# Machine-learning estimates for known or invented materials (not first-principles results)

CaZrO3 (R3c), chlorine-on-oxygen substitution, in the growth that favours it most
functional: ML-r2SCAN with HSE06 band edges
remark: further charges may be stable
formation energy with Fermi level in mid gap: 0.43 eV

Li3LaGa16Bi3As15 (R3m), bismuth-on-lanthanum antisite defect, in the growth that favours it most
functional: ML-r2SCAN+rVV10 with HSE06 band edges
remark: further charges may be stable
formation energy with Fermi level in mid gap: 0.85 eV